Surrogate-model predictions

ML-estimated r2SCAN+rVV10 predicts that H-phase Ti$_{2}$AlN(0001)/orthorhombic TaNi$_{3}$(001) has a work per unit area to separate the interface into two free surfaces of 5.33 J m-2.
ML-estimated r2SCAN+rVV10 gives tetragonal Hf$_{3}$Ge$_{2}$(100)/monoclinic TaON(100) (remark: this method failed a lab check: work of separation) a work per unit area to separate the interface into two free surfaces of 2.68 J m-2.
ML-estimated r2SCAN+rVV10 predicts that trigonal HfSe$_{2}$(0001)/cubic AlP(111)A has a work per unit area to separate the interface into two free surfaces of 0.52 J m-2.
ML-estimated r2SCAN+rVV10 gives hexagonal Tc(10$\bar{1}$0)/hexagonal Nb$_{2}$GaC(0001) a work per unit area to separate the interface into two free surfaces of 5.43 J m-2.
ML-estimated r2SCAN+rVV10 gives cubic AlP(110)/cubic ScNiSb(110) a work per unit area to separate the interface into two free surfaces of 1.49 J m-2.
ML-estimated r2SCAN+rVV10 gives face-centered cubic Au(100)/body-centered cubic Li(110) a work per unit area to separate the interface into two free surfaces of 3.02 J m-2.
ML-estimated r2SCAN+rVV10 predicts that monoclinic Ir$_{4}$Si$_{5}$(001)/orthorhombic Zn$_{2}$SnO$_{4}$(101) [spinel (111)] (remark: this method failed a lab check: work of separation) has a work per unit area to separate the interface into two free surfaces of 2.26 J m-2.
ML-estimated r2SCAN+rVV10 predicts that trigonal Sc$_{2}$C(01$\bar{1}$1)/rhombohedral RbHoS$_{2}$(10$\bar{1}$1) (remark: this method failed a lab check: work of separation) has a work per unit area to separate the interface into two free surfaces of 1.21 J m-2.
ML-estimated r2SCAN+rVV10 predicts that tetragonal Ta$_{2}$Ni(101)/orthorhombic SrCO$_{3}$(001) (remark: this method failed a lab check: work of separation) has a work per unit area to separate the interface into two free surfaces of 1.38 J m-2.
ML-estimated r2SCAN+rVV10 predicts that hexagonal Ru(0001)/cubic HfW$_{2}$(100) has a work per unit area to separate the interface into two free surfaces of 5.37 J m-2.
ML-estimated r2SCAN+rVV10 predicts that Ccce AuSn4(010) on Pm-3m BaNbO3(100) has a work per unit area to separate the interface into two free surfaces of 1.11 J m-2.
ML-estimated r2SCAN+rVV10 gives Fm-3m Co2FeAl(110) on I4/mmm In(101) a work per unit area to separate the interface into two free surfaces of 2.16 J m-2.
ML-estimated r2SCAN+rVV10 gives cubic ZrB$_{12}$(111)/bct In(101) a work per unit area to separate the interface into two free surfaces of 1.72 J m-2.
ML-estimated r2SCAN+rVV10 predicts that P4/mmm CuAu(110) on P42/mnm RuO2(101) has a work per unit area to separate the interface into two free surfaces of 1.6 J m-2.
ML-estimated r2SCAN+rVV10 gives tetragonal AgInSe$_{2}$(101)/foordite SnNb$_{2}$O$_{6}$(100) a work per unit area to separate the interface into two free surfaces of 0.42 J m-2.
ML-estimated r2SCAN+rVV10 predicts that α-Ti$_{3}$AlC$_{2}$(0001)/cubic AuZn(100) has a work per unit area to separate the interface into two free surfaces of 3.72 J m-2.
ML-estimated r2SCAN+rVV10 predicts that Im-3m Mo(100) on R-3 ZnPtF6(12-32) (remark: this method failed a lab check: work of separation) has a work per unit area to separate the interface into two free surfaces of 3.93 J m-2.
ML-estimated r2SCAN+rVV10 predicts that rhombohedral Zr$_{3}$O(10$\bar{1}$1)/hexagonal Sr(10$\bar{1}$0) has a work per unit area to separate the interface into two free surfaces of 1.53 J m-2.
ML-estimated r2SCAN+rVV10 gives cubic GaAs(110)/rhombohedral BiFeO$_{3}$(11$\bar{2}$0) a work per unit area to separate the interface into two free surfaces of 1.43 J m-2.
ML-estimated r2SCAN+rVV10 gives NaCl-type PaAs(100)/orthorhombic IrGe(001) a work per unit area to separate the interface into two free surfaces of 2.24 J m-2.
ML-estimated r2SCAN+rVV10 gives I4/mmm Pt2Si(112) on P63mc BeO(10-10) (remark: this method failed a lab check: work of separation) a work per unit area to separate the interface into two free surfaces of 0.67 J m-2.
ML-estimated r2SCAN+rVV10 predicts that P-62m Pd2Ge(11-21) on P63/mmc V2AlC(0001) has a work per unit area to separate the interface into two free surfaces of 4.3 J m-2.
ML-estimated r2SCAN+rVV10 predicts that Rh(001)/molybdenum disilicide-type WSi$_{2}$(101) (remark: this method has passed no lab check, and failed one on pairs that react) has a reversible work per unit area to separate the interface into two free surfaces of 5.03 J m-2.
ML-estimated r2SCAN+rVV10 predicts that orthorhombic Y$_{3}$Ge$_{5}$(010)/triclinic HfZrO$_{4}$(001) [baddeleyite (001)] (remark: this method failed a lab check: work of separation) has a work per unit area to separate the interface into two free surfaces of 1.32 J m-2.